{"compound": "CaGeF4", "space_group": "#140", "method": "ML-r2SCAN+U", "hole mass [m_e]": 3.7}
{"compound": "FeTl3Ta2H15F12", "space_group": "#2", "method": "ML-r2SCAN+U+rVV10", "hole mass [m_e]": 33}
{"compound": "Si4H3BF2LiNTe4", "space_group": "#62", "method": "ML-r2SCAN+rVV10", "hole mass [m_e]": 0.72}
{"compound": "Tm2Te3IrSO14", "space_group": "P-1", "method": "ML-DFT (r2SCAN)", "hole mass [m_e]": 11.7}
{"compound": "SnVO5P", "space_group": "#2", "method": "ML-r2SCAN+U", "hole mass [m_e]": 3.9}
{"compound": "Fe2GaO5Y", "space_group": "#55", "method": "ML-r2SCAN+U", "hole mass [m_e]": 11.7}
{"compound": "CrNaK2N4", "space_group": "#1", "method": "ML-r2SCAN+U", "hole mass [m_e]": 4.6}
{"compound": "ZnCsCl3", "space_group": "#12", "method": "ML-r2SCAN+rVV10", "hole mass [m_e]": 3.9}